However they are worded, all statements below give machine-learned estimates of the named method's results, not calculations or measurements. Some random noise has been added.

Method: surrogate HSE06; property: neutral binding energy (referenced to the two isolated neutral defects, positive if pairing is favoured); structure: P on the Ge sublattice paired with an interstitial vanadium atom at nearest-neighbour distance in SiGe; value: 0.9 eV.
Going by surrogate HSE06, the binding energy (neutral pair relative to its separate neutral parts, positive if bound) for one Mg atom in place of a host Ge atom paired with O on a host lattice site at nearest-neighbour distance in germanium should be about 2.70 eV.
The surrogate r2SCAN+rVV10 number for the relaxed work of separation of the interface between Rh(111) and Sr2TiO4(001) (K2NiF4 structure) containing 12.0 atoms/nm² of H (remark: this method failed a lab check: a work of adhesion's change between two substrates) is 1.09 J/m².
The surrogate r2SCAN value of the segregation energy (energy change on moving the dopant from inside the semiconductor to its most stable interface site) for an extra Ti atom between lattice sites at an interface site in the Yb/Si(110) stack (remark: an idealized interface) is -1.2 eV.
With surrogate r2SCAN+rVV10, the impurity-modified work of separation for Ru-ended caesium chloride-type RuSi(111) coated with CuAu(101), with 1/3 ML of S at the boundary (remark: this method has passed no lab check, and failed one on pairs that react) is about 1.3 J/m².
With the surrogate r2SCAN+rVV10 functional, the relaxed adhesion energy (work per area to split the interface, minimized over which surface keeps the impurity) for β-YF3-type YF3(010) covered first with 2/3 ML of Cl and then with Y(0001) (remark: this method failed a lab check: a work of adhesion's change between two substrates) works out to about 0.6 J/m2.
The predicted interstitial trapping energy (energy before capture minus energy after, neutral charge states throughout) for Al at an interstitial site added to the vacancy-dopant cluster ZnV in Si (Fd-3m), using surrogate HSE06, is 4.94 eV.
The surrogate r2SCAN+rVV10 number for the interfacial work of separation of Pb(001) deposited over an amount of S equivalent to 1/3 ML on NiSi(011) (MnP structure) (remark: this method has passed no lab check, and failed one on pairs that react) is 1.01 J/m².
With the surrogate HSE06 functional, the pair binding energy (energy of the isolated neutral defects minus that of the neutral pair) for the O interstitial in the first coordination shell of the Mn_i defect in Si works out to about 0.72 eV.
For an interface holding F at 0.42 monolayer coverage between Sn(100) and tugarinovite-type MoO2(100) (remark: not checked against measurements), the relaxed film-substrate work of separation expected from surrogate r2SCAN is about 0.3 J/m2.
What does surrogate HSE06 give for the complex binding energy (sum of the two neutral formation energies minus that of the neutral pair) of a complex of interstitial Cr and Sb at a site normally held by Si at nearest-neighbour separation in silicon? -0.18 eV.
The neutral binding energy (referenced to the two isolated neutral defects, positive if pairing is favoured) obtained with surrogate HSE06 for the nearest-neighbour pair of a substitutional Cd atom and one Pt atom in place of a host Si atom in silicon is 0.4 eV.
For Ti occupying one Si site paired with a single Sc interstitial at nearest-neighbour distance in Si (Fd-3m), the pair binding energy (neutral charge states, negative if unbound) at the surrogate HSE06 level of theory is 1.5 eV.
The value we adopt for the surrogate HSE06 interstitial trapping energy (energy before capture minus energy after, neutral charge states throughout) of a single Mn interstitial trapped by a vacancy with one Mg on neighbouring lattice sites in Si (Fd-3m) is about 2.02 eV.
Modelling a complex of one vacancy and one Al and three N on adjoining lattice sites in germanium with surrogate HSE06, one finds that the total neutral-cluster binding energy is 5.4 eV.
The relaxed interfacial work of separation for the Sn(100)/CoSi2(110) (fluorite structure) junction incorporating O at 0.58 monolayer coverage (remark: not checked against measurements), according to surrogate r2SCAN, is about 0.9 J/m2.
Our surrogate HSE06 estimate of the neutral complex binding energy for Cr at a site normally held by Ge as a nearest neighbour of a single Sb atom replacing O in GeO2 (P3121) is 0.7 eV.
The short answer is that the surrogate r2SCAN+rVV10 relaxed work of separation (impurity left on the energetically preferred surface) for Hf(0001) on Pd2Si(11-21) (Fe2P structure) with 0.42 ML of F between them (remark: this method has passed no lab check, and failed one on pairs that react) is about 2.0 J/m².
